formula; space group; theory; result
hexagonal RuLa6S2; No. 189; ML-r²SCAN+rVV10; Young's modulus 61 GPa
tetragonal NbTiP2Sb2; No. 99; ML-r2SCAN; lowest plasmon 19.2 eV